Rough figures, taken from calculations and perturbed at random

Within approximate HSE06, substitutional titanium on the aluminum sublattice beside gallium on the aluminum site in corundum (Al2O3) is found to have a -1/-3 thermodynamic level (from VBM) of 7.54 eV.